Surrogate-model predictions

Calculations on Mo on the Ga sublattice as a nearest neighbour of substitutional In on the Ga site in beta-Ga2O3 (C2/m) with ML-HSE06 yield a binding energy of the neutral pair of 0 eV.

Calculations on a Be interstitial next to an extra, interstitial O atom in bixbyite In2O3 with surrogate HSE06 yield a binding energy evaluated at the host's own trapped hole's level of -1.06 eV.

With ML-predicted HSE06, we obtain for one La atom in place of a host Hf atom with the C_Zr substitutional defect as its nearest neighbour in Hf0.5Zr0.5O2 in hafnia's polar orthorhombic form, with Hf and Zr in alternate (001) planes (remark: shallow levels aren't counted) a ε(+1/0) above the valence band maximum of 0.92 eV.

Calculations on Nb at a Hf site paired with a C_i interstitial in monoclinic HfO2 with ML-HSE06 (remark: shallow levels aren't counted) yield a transition level above valence band (-2/-3) of 5.04 eV.

With estimated HSE06, we obtain for the H_i-Li_i complex in wurtzite GaN a binding energy of the +2 complex of -0.23 eV.

With ML-predicted HSE06, we obtain for F on C's site next to interstitial Co in 4H-SiC (P63mc) a binding energy (attraction positive) for F_C(+3) + Co_i(+1) → F_C–Co_i(+4) of -1.26 eV.

With ML-estimated HSE06, we obtain for one Hf atom in place of a host Zr atom paired with the Lu_Zr substitutional defect at nearest-neighbour distance in monoclinic ZrO2 (remark: shallow levels aren't counted) a transition level below conduction band (+1/0) of 4.91 eV.

Calculations on Cd on the In sublattice as a nearest neighbour of Hf on the In sublattice in InGaZnO4 (P2/m) (an ordered alloy) with estimated HSE06 (remark: shallow levels aren't counted) yield a transition level above valence band (+1/0) of 0.29 eV.

With ML-estimated HSE, we obtain for vanadium on a lattice site next to an interstitial N atom in Si a binding energy E_b (vanadium_Si^{0} + N_i^{0} ⇌ (vanadium_Si–N_i)^{0}, energy released on pairing) of 1.51 eV.

With ML-estimated HSE06, we obtain for the Be_Ga-Ti_Ga pair in zinc-blende GaAs an equilibrium binding energy at the conduction band's bottom of 0.02 eV.

With ML-predicted HSE06, we obtain for the C_Al-Be_i complex in alpha-Al2O3 (R-3c) an energy lowering upon pairing, C_Al(-3) + Be_i(0) → C_Al–Be_i(-3) of 4.11 eV.

With surrogate r2SCAN, we obtain for substitutional F on the P sublattice diffusing with a P vacancy in charge state +1 in zinc-blende GaP a migration barrier of 2.61 eV.

Calculations on a complex of the Zn_B substitutional defect and Be substituting for B at nearest-neighbour separation in BN (F-43m) with ML-HSE06 (remark: shallow levels aren't counted) yield a thermodynamic 0/-1 level above the valence band of 0.78 eV.

With ML-HSE06, we obtain for Mn in place of one Mg atom paired with Y at a Mg site in MgO (Fm-3m) a binding energy in the neutral charge state of 1.37 eV.

With ML-estimated HSE06, we obtain for the B interstitial in the +3 charge state in Y2O3 (bixbyite) a kinetic barrier to long-range diffusion of 2.07 eV.

Calculations on the La_Si-Sc_Si pair in hafnon (HfSiO4) with ML-estimated HSE06 yield a binding energy of the pair in charge state +2 of 0.45 eV.